# Values estimated by a neural network for real and hypothetical materials (not first-principles results)

AlGaSb (12.5% Al)/In0.125Al0.875As0.1875Sb0.8125 grown on GaSb(001) / ML-HSE06 + SOC (remark: this method failed a lab check) / valence band offset (Al0.125Ga0.875Sb relative to In0.125Al0.875As0.1875Sb0.8125) 0.4 eV
GaP/InAlP (31.25% In) grown on Ge(110) / ML-HSE06 + SOC (remark: this method failed a lab check) / valence band offset (GaP relative to In0.3125Al0.6875P) 0.5 eV
In0.6875Ga0.3125As0.1875P0.8125/InGaAs (25% In) grown on InP(001) / ML-HSE06 + SOC (remark: this method failed a lab check) / valence band offset (In0.6875Ga0.3125As0.1875P0.8125 relative to In0.25Ga0.75As) -0.3 eV
InGaP (75% In)/In0.5625Ga0.4375As0.3125P0.6875 grown on GaAs(001) / ML-HSE06 + SOC (remark: this method failed a lab check) / valence band offset (In0.75Ga0.25P relative to In0.5625Ga0.4375As0.3125P0.6875) -0.2 eV
MgTe/HgMgTe (56.25% Hg) grown on CdTe(001) / ML-HSE06 + SOC (remark: this method failed a lab check) / valence band offset (MgTe relative to Hg0.5625Mg0.4375Te) -0.7 eV
In0.125Al0.1875Ga0.6875As/HgZnS (25% Hg) grown on Ge(110) / ML-HSE06 + SOC (remark: this method failed a lab check) / valence band offset (In0.125Al0.1875Ga0.6875As relative to Hg0.25Zn0.75S) 1.2 eV
AlGaAs (43.75% Al)/Al0.5Ga0.5As0.6875Sb0.3125 grown on GaAs(001) / ML-HSE06 + SOC (remark: this method failed a lab check) / valence band offset (Al0.4375Ga0.5625As relative to Al0.5Ga0.5As0.6875Sb0.3125) -0.5 eV
GaAsSb (50% Sb)/AlAsSb (18.75% Sb) grown on GaSb(001) / ML-HSE06 + SOC (remark: this method failed a lab check) / valence band offset (GaAs0.5Sb0.5 relative to AlAs0.8125Sb0.1875) 0.5 eV
In0.1875Ga0.8125As0.5Sb0.5/AlAs0.125Sb0.875 on GaSb(110) / ML-HSE06 + SOC (remark: this method failed a lab check) / valence band offset (In0.1875Ga0.8125As0.5Sb0.5 relative to AlAs0.125Sb0.875) 0.3 eV
InAs/AlAsP (62.5% P) grown on InP(001) / ML-HSE06 + SOC (remark: this method failed a lab check) / valence band offset (InAs relative to AlAs0.375P0.625) 0.6 eV
AlGaN (12.5% Al)/In0.1875Al0.625Ga0.1875N grown on GaN(10−10) / ML-HSE06 + SOC (remark: this method failed a lab check) / valence band offset (Al0.125Ga0.875N relative to In0.1875Al0.625Ga0.1875N) 0.1 eV
AlAsP (68.75% P)/InGaP (43.75% In) grown on Al0.9375Ga0.0625P(110) / ML-HSE06 + SOC (remark: this method failed a lab check) / valence band offset (AlAs0.3125P0.6875 relative to In0.4375Ga0.5625P) -0.5 eV
In0.25Al0.25Ga0.5Sb/InP on In0.25Al0.75Sb(001) / ML-HSE06 + SOC (remark: this method failed a lab check) / valence band offset (In0.25Al0.25Ga0.5Sb relative to InP) 0.6 eV
InP/In0.9375Al0.0625As0.375P0.625 grown on In0.875Al0.125P(001) / ML-HSE06 + SOC (remark: this method failed a lab check) / valence band offset (InP relative to In0.9375Al0.0625As0.375P0.625) -0.2 eV
GaAs/In0.625Al0.1875Ga0.1875As grown on GaAs(001) / ML-HSE06 + SOC (remark: this method failed a lab check) / valence band offset (GaAs relative to In0.625Al0.1875Ga0.1875As) -0.1 eV
Si0.0625Ge0.9375/Si0.96875Sn0.03125 on Ge(110) / ML-HSE06 + SOC (remark: this method failed a lab check) / valence band offset (Si0.0625Ge0.9375 relative to Si0.96875Sn0.03125) 0.5 eV
SiGe (40.625% Ge)/In0.5625Al0.4375As0.4375P0.5625 grown on GaAs(001) / ML-HSE06 + SOC (remark: this method failed a lab check) / valence band offset (Si0.59375Ge0.40625 relative to In0.5625Al0.4375As0.4375P0.5625) 0.5 eV
InAlP (18.75% In)/Zn0.875Mg0.125S0.0625Se0.9375 grown on GaAs(110) / ML-HSE06 + SOC (remark: this method failed a lab check) / valence band offset (In0.1875Al0.8125P relative to Zn0.875Mg0.125S0.0625Se0.9375) 0.3 eV
Al0.75Ga0.25As0.0625Sb0.9375/AlGaSb (12.5% Al) grown on In0.25Al0.75Sb(001) / ML-HSE06 + SOC (remark: this method failed a lab check) / valence band offset (Al0.75Ga0.25As0.0625Sb0.9375 relative to Al0.125Ga0.875Sb) -0.3 eV
InGaP (31.25% In)/InAlAs (56.25% In) grown on GaAs(001) / ML-HSE06 + SOC (remark: this method failed a lab check) / valence band offset (In0.3125Ga0.6875P relative to In0.5625Al0.4375As) -0.4 eV
InAlN (31.25% In)/In0.25Al0.4375Ga0.3125N grown on GaN(10−10) / ML-HSE06 + SOC (remark: this method failed a lab check) / valence band offset (In0.3125Al0.6875N relative to In0.25Al0.4375Ga0.3125N) 0.0 eV
Al0.3125Ga0.6875As0.875Sb0.125/InP grown on GaAs(110) / ML-HSE06 + SOC (remark: this method failed a lab check) / valence band offset (Al0.3125Ga0.6875As0.875Sb0.125 relative to InP) 0.3 eV
In0.1875Ga0.8125As0.3125Sb0.6875/GaSb grown on InP(001) / ML-HSE06 + SOC (remark: this method failed a lab check) / valence band offset (In0.1875Ga0.8125As0.3125Sb0.6875 relative to GaSb) -0.2 eV
AlGaSb (25% Al)/GaAsSb (37.5% Sb) grown on InAs(001) / ML-HSE06 + SOC (remark: this method failed a lab check) / valence band offset (Al0.25Ga0.75Sb relative to GaAs0.625Sb0.375) 0.0 eV
Al0.9375Ga0.0625As0.75Sb0.25/In0.25Al0.125Ga0.625As grown on InAs(001) / ML-HSE06 + SOC (remark: this method failed a lab check) / valence band offset (Al0.9375Ga0.0625As0.75Sb0.25 relative to In0.25Al0.125Ga0.625As) -0.2 eV
GaAsSb (93.75% Sb)/ZnSTe (31.25% Te) grown on GaAs(001) / ML-HSE06 + SOC (remark: this method failed a lab check) / valence band offset (GaAs0.0625Sb0.9375 relative to ZnS0.6875Te0.3125) 1.6 eV
In0.75Ga0.25As/In0.9375Ga0.0625As0.75P0.25 on AlAs0.625Sb0.375(001) / ML-HSE06 + SOC (remark: this method failed a lab check) / valence band offset (In0.75Ga0.25As relative to In0.9375Ga0.0625As0.75P0.25) 0.1 eV
ZnMgS (31.25% Zn)/Al0.875Ga0.125As0.75Sb0.25 grown on GaAs(110) / ML-HSE06 + SOC (remark: this method failed a lab check) / valence band offset (Zn0.3125Mg0.6875S relative to Al0.875Ga0.125As0.75Sb0.25) -2.4 eV
AlGaSb (50% Al)/AlGaSb (31.25% Al) grown on InP(001) / ML-HSE06 + SOC (remark: this method failed a lab check) / valence band offset (Al0.5Ga0.5Sb relative to Al0.3125Ga0.6875Sb) -0.1 eV
Al0.0625Ga0.9375As0.125Sb0.875/InAs0.5P0.5 on InP(001) / ML-HSE06 + SOC (remark: this method failed a lab check) / valence band offset (Al0.0625Ga0.9375As0.125Sb0.875 relative to InAs0.5P0.5) 0.8 eV
InPSb (43.75% Sb)/InAs grown on In0.125Al0.875Sb(001) / ML-HSE06 + SOC (remark: this method failed a lab check) / valence band offset (InP0.5625Sb0.4375 relative to InAs) 0.1 eV
Si0.53125Ge0.375Sn0.09375/SiGe (25% Ge) grown on Ge(110) / ML-HSE06 + SOC (remark: this method failed a lab check) / valence band offset (Si0.53125Ge0.375Sn0.09375 relative to Si0.75Ge0.25) 0.2 eV